Surrogate-model predictions

compound & theory & remark & W_sep [J m-2] \\
\hline
L12 NbIr3(111)/tetragonal Pt3Ge(101) stack & ML-predicted r²SCAN+rVV10 & - & 4.65 \\
hcp Er(10-10)/tetragonal TiAl(001) stack & ML-predicted r²SCAN+rVV10 & - & 3.14 \\
orthorhombic HfSi(210)/tetragonal TiGa3(112) stack & ML-predicted r²SCAN+rVV10 & - & 2.77 \\
P-31m Ta2N(10-10) on F-43m ZnS(110) & ML-predicted r²SCAN+rVV10 & this method failed a lab check: work of separation & 1.91 \\
cubic Ir(111)/orthorhombic FeAl3Si2(110) stack & ML-predicted r²SCAN+rVV10 & - & 4.87 \\
cubic LaMg2(100)/cubic RbCaF3(110) stack & ML-predicted r²SCAN+rVV10 & this method failed a lab check: work of separation & 0.78 \\
bcc Mo(100)/tetragonal NbTe4(100) stack & ML-predicted r²SCAN+rVV10 & - & 2.63 \\
hcp Lu(10-11)/hexagonal Pd2Si(0001) stack & ML-predicted r²SCAN+rVV10 & - & 3.86 \\